Q: What does ML-HSE06 + SOC give for the ZnₓCd₁₋ₓSe (x = 0.875)/AlP₁₋ₓSbₓ (x = 0.3125) interface, coherently strained to (001)-oriented InP (remark: this method failed a lab check)?
A: The valence band step from AlP₀.₆₈₇₅Sb₀.₃₁₂₅ to Zn₀.₈₇₅Cd₀.₁₂₅Se is -0.72 eV.

Task: estimate the ML-HSE06 + SOC result for the InₓGa₁₋ₓP (x = 0.3125)/ZnₓMg₁₋ₓS (x = 0.125) interface, coherently strained to (001)-oriented GaAs (remark: this method failed a lab check).
Answer: valence band step from Zn₀.₁₂₅Mg₀.₈₇₅S to In₀.₃₁₂₅Ga₀.₆₈₇₅P 1.97 eV

Task: estimate the ML-HSE06 + SOC result for Si0.75Ge0.25/Si0.15625Ge0.8125Sn0.03125 on GaAs(001) (remark: this method failed a lab check).
Answer: valence band step from Si₀.₁₅₆₂₅Ge₀.₈₁₂₅Sn₀.₀₃₁₂₅ to Si₀.₇₅Ge₀.₂₅ -0.40 eV

Task: estimate the ML-HSE06 + SOC result for the CdS₁₋ₓSeₓ (x = 0.3125)/In₀.₁₂₅Al₀.₆₂₅Ga₀.₂₅As₀.₅Sb₀.₅ interface, coherently strained to (001)-oriented GaSb (remark: this method failed a lab check).
Answer: valence band step from In₀.₁₂₅Al₀.₆₂₅Ga₀.₂₅As₀.₅Sb₀.₅ to CdS₀.₆₈₇₅Se₀.₃₁₂₅ -1.26 eV

Q: What does ML-HSE06 + SOC give for the InP/ZnSe₁₋ₓTeₓ (x = 0.25) interface, coherently strained to (001)-oriented GaAs (remark: this method failed a lab check)?
A: The valence band step from ZnSe₀.₇₅Te₀.₂₅ to InP is 0.12 eV.

Task: estimate the ML-HSE06 + SOC result for the In₀.₈₁₂₅Al₀.₁₂₅Ga₀.₀₆₂₅As/In₀.₂₅Al₀.₇₅As₀.₃₁₂₅Sb₀.₆₈₇₅ interface, coherently strained to (001)-oriented InP (remark: this method failed a lab check).
Answer: valence band step from In₀.₂₅Al₀.₇₅As₀.₃₁₂₅Sb₀.₆₈₇₅ to In₀.₈₁₂₅Al₀.₁₂₅Ga₀.₀₆₂₅As -0.38 eV

Q: What does ML-HSE06 + SOC give for Cd0.3125Mg0.6875Te/MgTe on CdTe(001) (remark: this method failed a lab check)?
A: The valence band step from MgTe to Cd₀.₃₁₂₅Mg₀.₆₈₇₅Te is 0.23 eV.

Task: estimate the ML-HSE06 + SOC result for the In₀.₇₅Al₀.₁₈₇₅Ga₀.₀₆₂₅P/Cd₀.₄₃₇₅Mg₀.₅₆₂₅S₀.₂₅Se₀.₇₅ interface, coherently strained to (110)-oriented MgSe₀.₅₆₂₅Te₀.₄₃₇₅ (remark: this method failed a lab check).
Answer: valence band step from Cd₀.₄₃₇₅Mg₀.₅₆₂₅S₀.₂₅Se₀.₇₅ to In₀.₇₅Al₀.₁₈₇₅Ga₀.₀₆₂₅P 1.00 eV